Surrogate-model predictions

[ML-estimated r²SCAN+rVV10] Ca(110) (Fm-3m) on BaTi2O5(10-1) (C2) (remark: this method failed a lab check: work of separation): W_sep = 2.34 J/m^2
[ML-estimated r²SCAN+rVV10] Fm-3m PbTe(100) on P4/mmm K2PdCl4(001): W_sep = 0.23 J/m^2
[ML-estimated r²SCAN+rVV10] Zr(0001) (P6_3/mmc) on Sr(0001) (P6_3/mmc): W_sep = 1.84 J/m^2
[ML-estimated r²SCAN+rVV10] TiTc(100) (Pm-3m) on ThO2(110) (Fm-3m) (remark: this method failed a lab check: work of separation): W_sep = 1.67 J/m^2
[ML-estimated r²SCAN+rVV10] LaH2(110) (Fm-3m) on CaO(100) (Fm-3m) (remark: this method failed a lab check: work of separation): W_sep = 0.75 J/m^2
[ML-estimated r²SCAN+rVV10] MoGe2(101) (Pnma) on TiAl3(101) (I4/mmm): W_sep = 3.02 J/m^2
[ML-estimated r²SCAN+rVV10] NiS(11-20) (R3m) on Mg2NF(101) (I4_1/amd) (remark: this method failed a lab check: work of separation): W_sep = 1.17 J/m^2
[ML-estimated r²SCAN+rVV10] NaBr(100) (Fm-3m) on MgI2(01-11) (P-3m1): W_sep = 0.28 J/m^2
[ML-estimated r²SCAN+rVV10] NiB(110) (Cmcm) on Mo5Si3(100) (I4/mcm): W_sep = 4.23 J/m^2
[ML-estimated r²SCAN+rVV10] CuZn(110) on Mo-ended SrMoO3(001) (cubic perovskite structure) (remark: this method has passed no lab check, and failed one on pairs that react): W_sep = 1.58 J/m^2
[ML-estimated r²SCAN+rVV10] NbB(001) (Cmcm) on ScB2(11-20) (P6/mmm): W_sep = 3.86 J/m^2
[ML-estimated r²SCAN+rVV10] V(100) (Im-3m) on AlAs(100) (F-43m) (remark: this method failed a lab check: work of separation): W_sep = 3 J/m^2